Machine-learning estimates, not calculations

crystal & space group & case & functional & remark & result \\
\hline
wurtzite aluminum nitride & #186 & K–Ga defect pair (Kᵢ–Ga_Al) & ML-HSE06 & shallow levels aren't counted & trap level E_t − E_v (1+/1−) 5.2 eV \\
yttrium oxide (Y₂O₃) & #206 & migration of the S interstitial, bixbyite, doubly positive & ML-predicted r2SCAN & - & migration barrier 1.61 eV \\
carbon (C) & #227 & migration of the B interstitial, diamond-cubic, net charge 0 & ML-predicted HSE06 & - & migration barrier 1.35 eV \\
boron nitride (BN) & #194 & migration of the Cr interstitial, hexagonal, triply positive & ML-estimated HSE06 & - & migration barrier 0.96 eV \\
diamond-cubic Ge & Fd-3m & Bi on Ge's site next to a vacancy of Ge & surrogate HSE06 & - & E_bind for Bi_Ge• + V_Ge′ ⇌ (Bi_Ge–V_Ge)× (> 0 is attractive) 1.33 eV \\
baddeleyite-type hafnium oxide & - & N–Ba defect pair (Nᵢ–Ba_Hf) & surrogate HSE06 & - & E_bind for Ba_Hf′′ + Nᵢ•• ⇌ (Ba_Hf–Nᵢ)× (> 0 is attractive) 1.86 eV \\
4H-silicon carbide & #186 & Mn–P defect pair (Mnᵢ–P_C) & estimated HSE06 & - & E_bind for Fermi level at the valence band maximum (> 0 is attractive) -1.1 eV \\
wurtzite gallium nitride & - & Ta–In defect pair (Ta_Ga–In_Ga) & estimated HSE06 & shallow levels aren't counted & trap level E_t − E_v (2+/1+) 2.5 eV \\